Estimates, from a fitted model

Columns: ML-estimated low-frequency dielectric constant; ML-estimated band gap [eV]; ML-estimated bulk modulus K [GPa]; ML-estimated volume per atom [Å³]; ML-estimated melting point [K]
F3SSb = 12 3.29 15 18.50 420
Ba4Mn3O10Y = 18 1.84 110 14.81 2000
Sr4ErB3O10 = 10 5.97 80 13.47 1800
AgSb0.38Nb0.62O3 = 57 2.63 130 12.50 1400
O9Si3SnSr = 7.3 6.01 120 13.19 1800
AgBiCrMoO8 = 24 2.02 80 13.36 1000
C2/c Au4BaO7 = 9 1.85 80 14.93 1200
Pnma YTiO2.88S0.12 = 15 1.18 160 11.85 2300
NbO6TiYb = 27 3.85 160 11.75 2200
NdSiTaO6 = 25 4.55 130 12.85 2100
La0.38Y1.62Ti2O7 = 90 3.53 190 11.87 2100
P4/mmm La2EuIO4 = 17 2.53 69 19.51 2000
CuGa0.63Al0.37O2 = 9 2.72 190 10.85 1700
CsBr0.2Cl0.8 = 6.8 7.61 18 36.6 900
Ba1.84Ca0.16NbInLa0.036O6.05 = 31 3.64 150 14.23 2200
Nd2TiCoO6 = 25 1.70 170 11.98 2100
BiAsS4 = 32 1.49 29 23.7 840
O9Si2Sr3Zn2 = 10 5.41 100 13.32 1800
CdO11P4 = 5.8 6.36 51 13.06 1000
Ca5O15Ta4 = 36 4.47 140 12.55 2100
I4/mcm NNbO2Zn = 32 2.29 190 11.22 1600
Br4CaH16O8Sr = 7.3 5.54 25 12.42 610
R-3 BiI2.4Br0.6 = 10 1.87 13 41.0 640
Pnma SmTiNbO6 = 38 3.46 140 12.54 2000